Estimates, from a fitted model

For each compound: ML-estimated band gap [eV]; ML-estimated melting point T_m [K]; ML-estimated volume per atom [Å³]
Ag3LiSnTe4 is 0.74 884 30
CdBi4Sn2S9 is 1.06 1032 24
Ge0.69TePb0.31 is 0.51 813 29
Ga0.07SPb0.93 is 0.85 1173 26
CaEu2IrO6 is 1.09 1888 12.9
Ba0.96Sr0.04PdI4O12 is 1.95 797 16.5
Nb2O9Pr2 is 4.14 1934 13.3
K2NaGaH6 is 3.85 678 14.1